* MgSiP2 (I-42d), vacancy on the phosphorus sublattice: ML-DD-RSH-CAM (remark: further charges may be stable) transition level above valence band (0/-1) 1.63 eV
* C (P63/mmc), dilute Sn solute: ML-r2SCAN+rVV10 heat of solution from its element 7.28 eV
* In6Hg4TeS9O3 (P-43m): ML-r2SCAN bulk modulus 67 GPa
* Ba4AlAs4 (P4_2/nmc): ML-r2SCAN+rVV10 energy of formation -1.23 eV per atom
* Ba4Nb6Te5 (P6322): ML-PBEsol+SOC resistivity at 300 K 159 μΩ cm
* NaIrP2Sb (I4mm): ML-r2SCAN bulk modulus 80 GPa
* Ca3Au2Sn (P4/mmm): ML-r2SCAN predicted band gap 0.00 eV
* Mg5B3Pt3 (I-4m2): ML-r2SCAN resistivity at 300 K 30.6 μΩ cm